{"compound": "Ni2PtGe", "space_group": "Fm-3m, cubic", "method": "ML-DFT-r2SCAN", "ħω_p [eV]": 5.44}